Surrogate-model predictions

wurtzite AlN, substitutional Fe on the Al site with the H interstitial as its nearest neighbour by ML-HSE06 -> binding energy (positive if they attract) (Fe_Al(0) + H_i(+1) → Fe_Al–H_i(+1)) 0.27 eV
rutile SnO2 (space group P42/mnm), chlorine atom occupying an oxygen site next to indium at a tin site by ML-predicted HSE06 -> binding energy (positive if they attract) (Cl_O(+1) + In_Sn(0) → Cl_O–In_Sn(+1)) 0.83 eV
sapphire (Al2O3), Ti_Al-C_i pair by estimated HSE06 -> energy released by the reaction Ti_Al(+1) + C_i(+2) → Ti_Al–C_i(+3) -0.48 eV
germanium, C_i-O_i complex by ML-estimated HSE06 -> equilibrium binding energy at mid-gap 1.26 eV
wurtzite ZnO, F in place of one O atom paired with Si at a Zn site by ML-predicted HSE06 -> binding energy for all-neutral constituents -1.35 eV
zinc-blende SiGe (space group F-43m), nearest-neighbour configuration of the V_Si defect and one K atom in an interstitial position, an ordered alloy by ML-estimated HSE06 -> binding energy (positive if they attract) (v_Si(-3) + K_i(+1) → v_Si–K_i(-2)) 1.65 eV
In0.5Ga0.5As, with In and Ga in alternate (001) planes (the real alloy is mostly random), first-neighbour pair formed by the Y-on-Ga substitution and a vacancy left by a missing As atom by estimated HSE06 -> complex binding energy, Y_Ga(0) + v_As(+1) → Y_Ga–v_As(+1) 0.48 eV
Hf0.5Zr0.5O2 in hafnia's polar orthorhombic form, with Hf and Zr in alternate (001) planes, C_Hf substitution next to Re substituting for Zr by ML-HSE06 -> binding energy (attraction positive) for C_Hf(0) + Re_Zr(+1) → C_Hf–Re_Zr(+1) 0.72 eV
crystalline InGaZnO4, with Ga and Zn ordered in rows, nearest-neighbour configuration of one W atom in place of a host Ga atom and a single Zr atom replacing Zn by ML-predicted HSE06 -> complex binding energy for total charge +2 -0.27 eV
ferroelectric orthorhombic HfO2, rhenium replacing a hafnium atom beside lanthanum substituting for hafnium by ML-predicted HSE06 -> energy gain upon La_Hf(-1) + Re_Hf(+1) → La_Hf–Re_Hf(0) 0.33 eV
sphalerite-type CdTe, Hf_Cd substitutional defect immediately neighbouring the Br-on-Te substitution by ML-estimated HSE06 -> charge-conserving binding energy for Br_Te(+1) + Hf_Cd(0) → Br_Te–Hf_Cd(+1) 0.37 eV
α-GaN, substitutional La on the Ga site next to a single N interstitial by estimated HSE06 -> energy released by the reaction La_Ga(0) + N_i(+2) → La_Ga–N_i(+2) 0.22 eV
rutile GeO2 (space group P42/mnm), nearest-neighbor pair of an extra, interstitial fluorine atom and scandium substituting for germanium by estimated HSE06 -> fixed-charge binding energy (q = 0) 1.32 eV
m-ZrO2, Cu replacing a Zr atom next to a Hf atom occupying a Zr site by estimated HSE06 -> binding energy of the pair in charge state -1 0.07 eV
3C-SiC, N at an interstitial site and Cr at a site normally held by Si side by side by estimated HSE06 -> binding energy (attraction positive) for Cr_Si(0) + N_i(+1) → Cr_Si–N_i(+1) 0.99 eV
hexagonal BN, F_N substitutional defect as a nearest neighbour of Nb at a site normally held by B by ML-HSE06 -> binding energy for F_N(0) + Nb_B(-1) → F_N–Nb_B(-1) 3.72 eV
β-Si3N4, complex of substitutional Mg on the Si sublattice and Re in place of one Si atom by surrogate HSE06 -> pair binding energy at total charge -1 1.44 eV
rutile TiO2, Fe_Ti-Be_i pair by ML-HSE06 -> binding energy with pair and constituents neutral 2.82 eV
zinc-blende GaAs, substitutional B on the Ga sublattice paired with Ca replacing a Ga atom by surrogate HSE06 -> neutral binding energy 0.22 eV
tetragonal SrTiO3, Li at a site normally held by Sr directly beside Cl on the O sublattice by surrogate HSE06 -> binding energy of the +2 complex 0.68 eV
β-Ga2O3, single C atom replacing O in the first coordination shell of one Ge atom in place of a host Ga atom by estimated HSE06 -> charge-conserving binding energy for C_O(+4) + Ge_Ga(+1) → C_O–Ge_Ga(+5) -1.06 eV
diamond cubic Si (space group Fd-3m), nearest-neighbor pair of a nickel atom at an interstitial site and an extra, interstitial nickel atom by ML-HSE06 -> binding energy (positive if they attract) (Ni_i(0) + Ni_i(0) → Ni_i–Ni_i(0)) 0.12 eV
zinc-blende GaP, single O atom replacing P and a single Sn atom replacing Ga on neighbouring sites by ML-estimated HSE06 -> binding energy (positive if they attract) (O_P(-1) + Sn_Ga(+1) → O_P–Sn_Ga(0)) 1.34 eV
bixbyite In2O3, one Ni atom in an interstitial position immediately neighbouring Ge occupying one In site by ML-predicted HSE06 -> binding energy, neutral complex from neutral partners 0.35 eV